Predictions of a model fitted to DFT

Formula & Symmetry & Functional & Density of states at the Fermi energy [per eV per atom] \\
\hline
La$_2$PdNiIn$_2$ & P$\bar{6}$m2 & ML-r²SCAN & 0.8 \\
Al$_5$WMn$_4$ & P4/mmm & ML-r²SCAN & 0.45 \\